Estimated by a model fitted to DFT

- Fm-3m Mg2Sn(110) on F-43m HoAuSn(110): ML-estimated r²SCAN+rVV10 ideal work of separation 1.99 J m-2
- δ-NbN(100) deposited on TaNi₃(010): ML-estimated r²SCAN+rVV10 ideal work of separation 4.2 J m-2